Output of a DFT surrogate for known or invented materials.

We ran ML-r2SCAN on Ba8Mo7P16Ru8W (Ima2) and found that its predicted bandgap is 0.00 eV. We ran ML-r2SCAN+rVV10 with HSE06 band edges on cubic ZrO2(111) on top of monoclinic HfZrO4(001) [ferroelectric hafnia (100)] and found that its valence band offset Ev(ZrO2) − Ev(HfZrO4) is 0.31 eV. We ran ML-r2SCAN on intermetallic CaFe3 (R-3m) (remark: without LO-TO splitting) and found that its maximum zone-center phonon frequency (no LO-TO splitting) is 302 1/cm. When intermetallic BaPd2Pt10 (Fmmm) is calculated with ML-r2SCAN, the predicted bandgap is 0.00 eV. When amorphous Zr53Sn38Mo9 oxide is calculated with ML-r2SCAN+rVV10 (remark: a learned potential made the glass), the formation energy per atom is -2.81 eV/atom. We ran ML-r2SCAN on the barium lanthanum silicide BaLaSi (Pnma) and found that its E_f is -0.48 eV/atom. When intermetallic Li3Ga3Zn (P21/m) is calculated with ML-r2SCAN, the bulk modulus is 48.4 GPa. We ran ML-r2SCAN on a neutral vacant nitrogen site in titanium gallium nitride Ti6Ga2N (P4/mmm) (nitrogen-rich environment) and found that its formation energy is 4.09 eV.